| Compound | Method | Remark | Estimated gap with tail states [eV] |
|---|---|---|---|
| amorphous Sc0.55Si0.45O1.72 | ML-r2SCAN | a learned potential made the glass | 4.27 |